A fitted model's guesses for real and hypothetical materials (not first-principles results)

We ran ML-r²SCAN on a (2 1 1) slab of Nb3B2 (P4/mbm) and found that its work function Φ is 4.01 eV. When a (2 1 0) slab of PrPd4Ir2 (P4_2/mnm) is calculated with ML-r²SCAN, the work function Φ is 4.24 eV.